Surrogate-model predictions

We ran ML-estimated r2SCAN+rVV10 on tetragonal CuGaSe2(101) grown on cubic KI(110) and found that its ideal work of separation is 0.3 J/m².
When cubic LaMg(110) grown on tetragonal V5Si3(100) is calculated with ML-estimated r2SCAN+rVV10, the ideal work of separation is 2.8 J/m².
When P4/nmm LaOF(100) on Fd-3m CoCr2O4(110) is calculated with ML-estimated r2SCAN+rVV10, the ideal work of separation is 1.6 J/m².
We ran ML-estimated r2SCAN+rVV10 on orthorhombic Nb2C(100) grown on rhombohedral Cr2O3(01-12) (remark: this method failed a lab check: work of separation) and found that its ideal work of separation is 3 J/m².
When P63mc Ru7B3(10-10) on Cmce FeSi2(010) is calculated with ML-estimated r2SCAN+rVV10 (remark: this method failed a lab check: work of separation), the ideal work of separation is 4.3 J/m².
We ran ML-estimated r2SCAN+rVV10 on P6/mmm ZrB2(10-11) on Fm-3m Ar(111) (remark: this method failed a lab check: work of separation) and found that its ideal work of separation is 0.3 J/m².
We ran ML-estimated r2SCAN+rVV10 on hexagonal Sr(0001) grown on cubic Ir3Ge7(110) and found that its ideal work of separation is 2.2 J/m².
When cubic LaPd3(110) grown on cubic V(110) is calculated with ML-estimated r2SCAN+rVV10, the ideal work of separation is 4.2 J/m².
We ran ML-estimated r2SCAN+rVV10 on tetragonal MoO2(100) grown on hexagonal CaAgAs(10-10) (remark: this method failed a lab check: work of separation) and found that its ideal work of separation is 1.2 J/m².
When monoclinic Pd7Se2(001) grown on orthorhombic Bi2SiO5(100) is calculated with ML-estimated r2SCAN+rVV10 (remark: this method failed a lab check: work of separation), the ideal work of separation is 1.3 J/m².
When cubic Pt(100) grown on cubic RuTe2(110) is calculated with ML-estimated r2SCAN+rVV10 (remark: this method failed a lab check: work of separation), the ideal work of separation is 2.7 J/m².
When cubic ScRh3(100) grown on orthorhombic SrBi2Ta2O9(100) is calculated with ML-estimated r2SCAN+rVV10 (remark: this method failed a lab check: work of separation), the ideal work of separation is 2.9 J/m².
When P63/mcm Zr5Si3(10-10) on P6/mmm YB2(10-11) is calculated with ML-estimated r2SCAN+rVV10, the ideal work of separation is 2.9 J/m².
When cubic LaRh2(111) grown on rhombohedral LaAlO3(10-11) is calculated with ML-estimated r2SCAN+rVV10 (remark: this method failed a lab check: work of separation), the ideal work of separation is 1.9 J/m².
When P-3m1 Ta2C(0001) on Pm-3m LaCd(111) is calculated with ML-estimated r2SCAN+rVV10, the ideal work of separation is 2.8 J/m².
When P63/mmc Ti2GaN(0001) on R-3c Al2O3(0001) is calculated with ML-estimated r2SCAN+rVV10 (remark: this method failed a lab check: work of separation), the ideal work of separation is 1.6 J/m².
We ran ML-estimated r2SCAN+rVV10 on tetragonal NbGa3(001) grown on orthorhombic CsS(101) (remark: this method failed a lab check: work of separation) and found that its ideal work of separation is 0.4 J/m².
We ran ML-estimated r2SCAN+rVV10 on cubic Cs2SnCl6(111) grown on trigonal La2O2S(0001) and found that its ideal work of separation is 0.4 J/m².
We ran ML-estimated r2SCAN+rVV10 on tetragonal MnIr(110) grown on trigonal Nd2O3(01-11) (remark: this method failed a lab check: work of separation) and found that its ideal work of separation is 1.8 J/m².
When tetragonal CuAu(101) grown on cubic ThRh3(100) is calculated with ML-estimated r2SCAN+rVV10, the ideal work of separation is 3.3 J/m².
We ran ML-estimated r2SCAN+rVV10 on TiO2(101) [I4_1/amd] grown on orthorhombic ZnGeN2(010) and found that its ideal work of separation is 1.1 J/m².
We ran ML-estimated r2SCAN+rVV10 on tetragonal TmOI(001) grown on hexagonal SrCuAs(10-10) and found that its ideal work of separation is 0.5 J/m².
When Pm-3m Ni3Ge(111) on R-3 ZnPdF6(0001) is calculated with ML-estimated r2SCAN+rVV10 (remark: this method failed a lab check: work of separation), the ideal work of separation is 2.1 J/m².
When cubic K2SiF6(111) grown on cubic NaCl(100) is calculated with ML-estimated r2SCAN+rVV10, the ideal work of separation is 0.2 J/m².